Surrogate-model predictions

- orthorhombic MoGe<sub>2</sub> (001) grown on trigonal Ag<sub>2</sub>F (01-11): ML-predicted r²SCAN+rVV10 interface separation energy 2.29 J/m^2
- cubic Nb<sub>3</sub>Pt (110) grown on orthorhombic SrH<sub>2</sub> (100): ML-predicted r²SCAN+rVV10 (remark: this method failed a lab check: work of separation) interface separation energy 2.14 J/m^2
- cubic LaS (100) grown on tetragonal CdGeAs<sub>2</sub> (100): ML-predicted r²SCAN+rVV10 (remark: this method failed a lab check: work of separation) interface separation energy 1.41 J/m^2
- α-Ga (111) grown on cubic Rb<sub>2</sub>SnCl<sub>6</sub> (111): ML-predicted r²SCAN+rVV10 (remark: this method failed a lab check: work of separation) interface separation energy 0.48 J/m^2
- R-3m Y2C(0001) on R3c Ag3AsS3(11-20): ML-predicted r²SCAN+rVV10 (remark: this method failed a lab check: work of separation) interface separation energy 2.69 J/m^2
- cubic CoSi<sub>2</sub> (111) grown on orthorhombic ZnCl<sub>2</sub> (010): ML-predicted r²SCAN+rVV10 (remark: this method failed a lab check: work of separation) interface separation energy 0.64 J/m^2
- P-6m2 ZrTe(10-11) on Fd-3m Si(111): ML-predicted r²SCAN+rVV10 (remark: this method failed a lab check: work of separation) interface separation energy 2.57 J/m^2
- tetragonal NbRu (110) grown on hexagonal InGaO<sub>3</sub> (0001): ML-predicted r²SCAN+rVV10 (remark: this method failed a lab check: work of separation) interface separation energy 2.78 J/m^2
- kesterite-type Cu<sub>2</sub>ZnGeTe<sub>4</sub> (001) grown on half-Heusler ZrCoBi (100): ML-predicted r²SCAN+rVV10 interface separation energy 2.04 J/m^2
- cubic TaN (100) grown on B2 TbZn (111): ML-predicted r²SCAN+rVV10 interface separation energy 2.42 J/m^2
- pyrochlore Bi<sub>2</sub>Ir<sub>2</sub>O<sub>7</sub> (100) grown on cubic FeCo (110): ML-predicted r²SCAN+rVV10 interface separation energy 2.28 J/m^2
- Ti (0001)/Hf-ended SrHfO<sub>3</sub> (101) (orthorhombic perovskite type) interface: ML-predicted r²SCAN+rVV10 (remark: this method failed a lab check: a work of adhesion's change between two substrates) work of interfacial separation per unit area 2.19 J/m^2
- delafossite PtCoO<sub>2</sub> (0001) grown on orthorhombic TiGe<sub>2</sub> (001): ML-predicted r²SCAN+rVV10 interface separation energy 5.88 J/m^2
- cubic LiBr (100) grown on K2NiF4-type Ba<sub>2</sub>ZrS<sub>4</sub> (001): ML-predicted r²SCAN+rVV10 interface separation energy 0.37 J/m^2
- tetragonal YSi<sub>2</sub> (001) grown on rhombohedral Ca<sub>2</sub>AsI (10-14): ML-predicted r²SCAN+rVV10 (remark: this method failed a lab check: work of separation) interface separation energy 0.74 J/m^2
- CaCu5-type YCo<sub>5</sub> (10-10) grown on trigonal NiTe<sub>2</sub> (0001): ML-predicted r²SCAN+rVV10 interface separation energy 2.37 J/m^2